A fitted model's guesses.

Task: estimate the ML-r²SCAN+rVV10 result for Cu3Sb2Se8 [#164].
Answer: magnetic moment per atom 0.001 μB per atom

Task: estimate the ML-r2SCAN meta-GGA result for germanium diphosphide [#98].
Answer: estimated band gap volume deformation potential -0.49 eV

Q: What does ML-r²SCAN+rVV10 give for Sc5GeTeSeS3 [#194]?
A: The elastic stiffness C13 is 58 GPa.

Q: What does ML-r²SCAN+SOC give for Tl5InMo2S2O16 [#161]?
A: The r2SCAN+SOC band gap is 3.23 eV.

Q: What does ML-r²SCAN+rVV10 shifted to the HSE06 gap give for ordered RhSeBr0.6Cl0.4 [#62]?
A: The refractive index in the long-wavelength limit is 3.16.

Task: estimate the ML-r²SCAN shifted to the HSE06 gap result for IrTa(PO4)3 [#1].
Answer: ideal solar cell efficiency η (thickness L = 0.5 μm, direct absorption) 20.8 %

Task: estimate the ML-HSE06+SOC result for the AlN/In0.125Al0.5Ga0.375N interface, coherently strained to (10−10)-oriented GaN.
Answer: estimated band gap Eg of the second layer 3.62 eV

Task: estimate the ML-r²SCAN+SOC result for ordered Ba0.25Ca0.75S [#123].
Answer: conduction-electron spin splitting 0.0 meV